Estimates for ideal, clean interfaces

surrogate r2SCAN+rVV10 predicts that tetragonal MnPd(110)/orthorhombic GeSe(001) (remark: this method failed a lab check: work of separation) has a work of separation of 1.53 J/m². surrogate r2SCAN+rVV10 gives cubic SrPd2(110)/cubic HoTl(100) a work of separation of 3.09 J/m². surrogate r2SCAN+rVV10 gives orthorhombic CuSe2(010)/cubic HfO2(111) (remark: this method failed a lab check: work of separation) a work of separation of 0.29 J/m². surrogate r2SCAN+rVV10 predicts that cubic YRh2(110)/cubic HfN(100) has a work of separation of 3.16 J/m².